ML-r2SCAN+rVV10 with HSE06 band edges gives Fm-3m NiSi2(110) on Cmc21 Si2N2O(110) (remark: this method failed a lab check) a Schottky barrier Φn of 4.03 eV.
ML-r2SCAN+rVV10 with HSE06 band edges gives Pm-3m Pd3Sn(100) on P42/mnm SnO2(100) (remark: this method failed a lab check) a Schottky barrier Φn of -0.08 eV.
ML-r2SCAN+rVV10 with HSE06 band edges gives cubic GaP(110) contacted by cubic ThN(111) (remark: this method failed a lab check) a Schottky barrier Φn of 1.18 eV.
ML-r2SCAN+rVV10 with HSE06 band edges predicts that trigonal CaO2H2(0001) contacted by tetragonal Ta2Se(001) (remark: this method failed a lab check) has a Schottky barrier Φn of 3.86 eV.
ML-r2SCAN+rVV10 with HSE06 band edges predicts that rhombohedral ZnSnF6(01-12) contacted by cubic TiN(100) (remark: this method failed a lab check) has a Schottky barrier Φn of 0.36 eV.
ML-r2SCAN+rVV10 with HSE06 band edges gives orthorhombic GeS2(010) contacted by bcc Mo(110) (remark: this method failed a lab check) a Schottky barrier Φn of 1.62 eV.
ML-r2SCAN+rVV10 with HSE06 band edges predicts that trigonal MgCl2(0001) contacted by cubic LaMg(110) (remark: this method failed a lab check) has a Schottky barrier Φn of 0.81 eV.
ML-r2SCAN+rVV10 with HSE06 band edges gives cubic BAs(110) contacted by tetragonal TiSb2(101) (remark: this method failed a lab check) a Schottky barrier Φn of 1.33 eV.
ML-r2SCAN+rVV10 with HSE06 band edges gives rock-salt MgO(100) contacted by cubic Pd3Sn(100) (remark: this method failed a lab check) a Schottky barrier Φn of 3.91 eV.
ML-r2SCAN+rVV10 with HSE06 band edges predicts that rhombohedral Cs2O(0001) contacted by orthorhombic Nb2B3(010) (remark: this method failed a lab check) has a Schottky barrier Φn of 1.66 eV.
ML-r2SCAN+rVV10 with HSE06 band edges predicts that orthorhombic SrCO3(001) contacted by fcc Cu(100) (remark: this method failed a lab check) has a Schottky barrier Φn of 2.98 eV.
ML-r2SCAN+rVV10 with HSE06 band edges gives orthorhombic SrBi2Ta2O9(100) contacted by orthorhombic ZrPtGe(001) (remark: this method failed a lab check) a Schottky barrier Φn of 0.68 eV.
ML-r2SCAN+rVV10 with HSE06 band edges gives anti-PbCl2-type Cs2S(101) contacted by cubic LaMg(111) (remark: this method failed a lab check) a Schottky barrier Φn of 0.41 eV.
ML-r2SCAN+rVV10 with HSE06 band edges predicts that YSeF(0001) [P6_3/mmc] contacted by fcc Pt(110), fit 3 (remark: this method failed a lab check) has a Schottky barrier Φn of 1.68 eV.
ML-r2SCAN+rVV10 with HSE06 band edges predicts that P63/mmc Mg(0001) on I4/mmm Cs2CaH4(001) (remark: this method failed a lab check) has a Schottky barrier Φn of 1.78 eV.
ML-r2SCAN+rVV10 with HSE06 band edges predicts that defect chalcopyrite ZnAl2Te4(100) contacted by δ-NbN(100) (remark: this method failed a lab check) has a Schottky barrier Φn of 1.05 eV.
ML-r2SCAN+rVV10 with HSE06 band edges predicts that antifluorite K2Te(110) contacted by hexagonal Mg(10-11) (remark: this method failed a lab check) has a Schottky barrier Φn of 0.55 eV.
ML-r2SCAN+rVV10 with HSE06 band edges gives orthorhombic Sb2Se3(100) contacted by cubic LaCd(100) (remark: this method failed a lab check) a Schottky barrier Φn of 0.42 eV.
ML-r2SCAN+rVV10 with HSE06 band edges predicts that orthorhombic SrHfO3(010) contacted by cubic Ca(100), fit 3 (remark: this method failed a lab check) has a Schottky barrier Φn of 0.58 eV.
ML-r2SCAN+rVV10 with HSE06 band edges predicts that P-6m2 WN(0001) on Pm-3m LaAlO3(110) (remark: this method failed a lab check) has a Schottky barrier Φn of 0.86 eV.
ML-r2SCAN+rVV10 with HSE06 band edges predicts that tetragonal MgF2(101) contacted by cubic TaN(100) (remark: this method failed a lab check) has a Schottky barrier Φn of 2.08 eV.
ML-r2SCAN+rVV10 with HSE06 band edges predicts that tetragonal Pb2ZrTiO6(110) [perovskite (100)] contacted by orthorhombic Ag3Sn(001) (remark: this method failed a lab check) has a Schottky barrier Φn of 1.01 eV.
ML-r2SCAN+rVV10 with HSE06 band edges predicts that orthorhombic Si2N2O(110) contacted by hexagonal Pt2B(0001) (remark: this method failed a lab check) has a Schottky barrier Φn of 4.45 eV.
ML-r2SCAN+rVV10 with HSE06 band edges gives cubic Na2Se(111) contacted by orthorhombic W2C(101) (remark: this method failed a lab check) a Schottky barrier Φn of 0.13 eV.
ML-r2SCAN+rVV10 with HSE06 band edges predicts that tetragonal BaSe3(100) contacted by fcc Ag(110), fit 3 (remark: this method failed a lab check) has a Schottky barrier Φn of 0.69 eV.
ML-r2SCAN+rVV10 with HSE06 band edges predicts that cubic MgTe2(100) contacted by tetragonal Zr9S2(001) (remark: this method failed a lab check) has a Schottky barrier Φn of 0.74 eV.
ML-r2SCAN+rVV10 with HSE06 band edges gives orthorhombic Ag2BaSnSe4(001) contacted by WC-type MoP(0001), fit 3 (remark: this method failed a lab check) a Schottky barrier Φn of 0.83 eV.
ML-r2SCAN+rVV10 with HSE06 band edges predicts that Ruddlesden-Popper Ba2ZrS4(001) contacted by TaN(10-11) [P-62m] (remark: this method failed a lab check) has a Schottky barrier Φn of -0.80 eV.
ML-r2SCAN+rVV10 with HSE06 band edges predicts that cubic ZrO2(111) contacted by orthorhombic YGe(010) (remark: this method failed a lab check) has a Schottky barrier Φn of 0.59 eV.
ML-r2SCAN+rVV10 with HSE06 band edges predicts that cubic Cu3NbS4(110) contacted by hexagonal Ti(10-10) (remark: this method failed a lab check) has a Schottky barrier Φn of 0.83 eV.
ML-r2SCAN+rVV10 with HSE06 band edges predicts that Fm-3m Au(110) on Fm-3m SrS(100) (remark: this method failed a lab check) has a Schottky barrier Φn of 1.33 eV.
ML-r2SCAN+rVV10 with HSE06 band edges gives orthorhombic Ba3P4(010) contacted by C49 ZrSi2(010) (remark: this method failed a lab check) a Schottky barrier Φn of 0.47 eV.